# Properties predicted by machine learning for known or invented materials (not first-principles results)

- SrMg2Ag3 [No. 191]: ML-r²SCAN interband ε2 (5 eV) 3.00
- YZr2In9 [R-3m]: ML-r²SCAN interband ε2 (5 eV) 7.27
- TiNbPdZn [No. 99]: ML-r²SCAN interband ε2 (5 eV) 9.1
- Nb2V5Mo5 [No. 12]: ML-r²SCAN interband ε2 (5 eV) 15.7
- La3RuSn [No. 6]: ML-r²SCAN interband ε2 (5 eV) 7.93
- Tb2PdGa [P4/mmm]: ML-r²SCAN interband ε2 (5 eV) 7.83
- In5Cu2Ag5 [No. 12]: ML-r²SCAN interband ε2 (5 eV) 3.13
- BaAu2Ni [No. 6]: ML-r²SCAN interband ε2 (5 eV) 4.90
- La2Pt6Zn [No. 164]: ML-r²SCAN interband ε2 (5 eV) 8.7
- Y4Cu3Al [Pmm2]: ML-r²SCAN interband ε2 (5 eV) 5.90
- Ca2Pd2InSn3 [No. 8]: ML-r²SCAN interband ε2 (5 eV) 5.98
- Ca3PdSn3Ge2 [No. 189]: ML-r²SCAN interband ε2 (5 eV) 6.34